Machine-learning estimates for possibly hypothetical materials (not calculations).

Crystal  Symmetry  Method  Bulk elastic modulus [GPa]
AsOsRb  P1  ML-r²SCAN  28.1
CaHfIn10Pd2Rh2  Amm2  ML-r²SCAN  88
Ge3LaMo2N10Y  C2/c  ML-r²SCAN  124
NiPtSnZn  I-4m2  ML-r²SCAN  161
As3F  P-3  ML-r²SCAN+rVV10  21.6
BaHgSnSr  P4/nmm  ML-r²SCAN  29.4
Ca6Cr8Te  P4/mmm  ML-r²SCAN  38.0
CHAgO2  Pccn  ML-r²SCAN+rVV10  39.9
BaSr3Y4Ga12O28  P-1  ML-r²SCAN  105
trisodium heptaphosphide  P212121  ML-r²SCAN  19.1
CeRbSeTe  R3m  ML-r²SCAN+rVV10  31.4
Nb2W7  P-3m1  ML-r²SCAN  285
CdFe3Ni  Fmm2  ML-r²SCAN  140
W2Fe2PdSb  P4mm  ML-r²SCAN  171
Pd7Au  Fm-3m  ML-r²SCAN  180
ThTc2Al10  Cmcm  ML-r²SCAN  126
BaFeMnS4  C2/m  ML-r²SCAN  40.2
tin ditelluride  Imma  ML-r²SCAN+rVV10  26.6
Al3Er6Ir6Mg11  F-43m  ML-r²SCAN  92
HfPd5Bi2  I4/mmm  ML-r²SCAN  46.1
BaS4Sc2  Cmcm  ML-r²SCAN  72
N3O3Sc5  Ama2  ML-r²SCAN  177
Y2Pt3AgAl4  Cm  ML-r²SCAN  122
HfLi2MgO4  P2/c  ML-r²SCAN  115
BaCaCo2MgO6  Pbam  ML-r²SCAN+U+rVV10  128
Hf2IrAl3  Ama2  ML-r²SCAN  159
Ge4La2Pd3Zn  P-4m2  ML-r²SCAN  109
Tb3Ca4Au4  Immm  ML-r²SCAN  51.5
AuPd6Ti  P4/mmm  ML-r²SCAN  185
Au2MgPt2Sc  P-3m1  ML-r²SCAN  143
GdO28Sn2TaV8  Pc  ML-r²SCAN  32.5
CaGeIr  Pnma  ML-r²SCAN  114